Surrogate-model predictions

Calculations on P63/mmc Ti(0001) on Cmc21 MoP2(021) with ML-predicted r2SCAN+rVV10 yield a work of separation of 4.25 J/m². With ML-predicted r2SCAN+rVV10, we obtain for Im-3m K (100) on top of Pa-3 FeS2 (100) (remark: this method failed a lab check: work of separation) a work of separation of 0.96 J/m². With ML-predicted r2SCAN+rVV10, we obtain for I4/mcm SrS2 (112) on top of F-43m ZnTe (100) a work of separation of 0.63 J/m². With ML-predicted r2SCAN+rVV10, we obtain for P-62m Pd2Si (0001) on top of P-3m1 TiTe2 (0001) a work of separation of 1.28 J/m². Calculations on Fd-3m Ti2C (111) on top of R3m MoS2 (0001) with ML-predicted r2SCAN+rVV10 (remark: this method failed a lab check: work of separation) yield a work of separation of 3.37 J/m². With ML-predicted r2SCAN+rVV10, we obtain for P3121 BaZnO2 (0001) on top of Pbcn MgNb2O6 (100) a work of separation of 1.87 J/m². With ML-predicted r2SCAN+rVV10, we obtain for P63/mmc Na3Sb (10-10) on top of P-3m1 Tm2O2S (0001) a work of separation of 0.58 J/m². With ML-predicted r2SCAN+rVV10, we obtain for Be (0001) on top of sinoite-structured Si2N2O (010) (remark: this method failed its lab check) a work of separation of 1.88 J/m². With ML-predicted r2SCAN+rVV10, we obtain for Im-3m Ra (110) on top of P4/mbm Ta3B2 (110) a work of separation of 2.01 J/m². With ML-predicted r2SCAN+rVV10, we obtain for P63/mmc Zr (0001) on top of Fm-3m Rh2P (110) a work of separation of 4.33 J/m². Calculations on R3m GeTe(11-20) on Cc Cu2SiS3(010) with ML-predicted r2SCAN+rVV10 yield a work of separation of 0.37 J/m². With ML-predicted r2SCAN+rVV10, we obtain for P4/nmm SrTiN2 (001) on top of P-4m2 InGaAs2 (001) [zincblende (100)] a work of separation of 1 J/m². With ML-predicted r2SCAN+rVV10, we obtain for Pm-3m FeCo (110) on top of R-3c Ni3C (01-12) a work of separation of 4.12 J/m². Calculations on P-3m1 Ag2F (01-11) on top of R-3m KErS2 (10-14) with ML-predicted r2SCAN+rVV10 (remark: this method failed a lab check: work of separation) yield a work of separation of 0.9 J/m². With ML-predicted r2SCAN+rVV10, we obtain for Pm-3m TiRe (100) on top of F-43m AlAs (110) (remark: this method failed a lab check: work of separation) a work of separation of 3.46 J/m². With ML-predicted r2SCAN+rVV10, we obtain for P42/mnm Ti2N (111) on top of P63/mmc Be (0001) a work of separation of 3.54 J/m². Calculations on Im-3m W (110) on top of Pm-3m TmTl (100) with ML-predicted r2SCAN+rVV10 yield a work of separation of 3.28 J/m². With ML-predicted r2SCAN+rVV10, we obtain for Y (0001) on top of CuAl2-structured Ta2Si (112) (remark: this method has passed no lab check, and failed one on pairs that react) a work of separation of 3.17 J/m². With ML-predicted r2SCAN+rVV10, we obtain for R-3m AgScO2 (01-12) on top of Pm-3m BaSnO3 (100) a work of separation of 1.24 J/m². Calculations on I4/mcm Hf2Ge (101) on top of I41/amd WB (001) with ML-predicted r2SCAN+rVV10 yield a work of separation of 3.63 J/m². Calculations on P42/mnm TaO2 (110) on top of I4/mmm Gd2BiO2 (101) with ML-predicted r2SCAN+rVV10 yield a work of separation of 2.26 J/m². With ML-predicted r2SCAN+rVV10, we obtain for TiN (001) on top of MoN-terminated δ-MoN-structured MoN (11−20) (remark: this method has passed no lab check, and failed one on pairs that react) a work of separation of 3.25 J/m². Calculations on Fm-3m RbI (100) on top of P-1 HfZrO4 (001) [baddeleyite (001)] with ML-predicted r2SCAN+rVV10 yield a work of separation of 0.56 J/m². With ML-predicted r2SCAN+rVV10, we obtain for I4/mcm Ta2Ni(101) on Im-3m Li(100) a work of separation of 2.65 J/m². With ML-predicted r2SCAN+rVV10, we obtain for Fm-3m PrH2 (110) on top of P-3m1 PtSe2 (0001) a work of separation of 1.22 J/m². Calculations on R-3 MgTiO3 (01-12) on top of Pca21 HfO2 (210) with ML-predicted r2SCAN+rVV10 yield a work of separation of 2 J/m². With ML-predicted r2SCAN+rVV10, we obtain for Im-3m Mo(110) on Im-3m Li(110) a work of separation of 2.15 J/m². Calculations on C2/m BaBiO3(10-1) on F-43m GaN(110) with ML-predicted r2SCAN+rVV10 yield a work of separation of 1.55 J/m². With ML-predicted r2SCAN+rVV10, we obtain for F-43m ZnSe (110) on top of Cmcm Al2TiO5 (010) a work of separation of 0.35 J/m². With ML-predicted r2SCAN+rVV10, we obtain for Immm Sr2PdO3 (001) on top of P213 RuGe (100) a work of separation of 0.87 J/m². Calculations on P4/mmm MnPt (001) on top of Pnma ZrPtGe (001) with ML-predicted r2SCAN+rVV10 yield a work of separation of 3.92 J/m². Calculations on Fddd RuAl2 (111) on top of Fm-3m Mg2Si (110) with ML-predicted r2SCAN+rVV10 yield a work of separation of 1.83 J/m².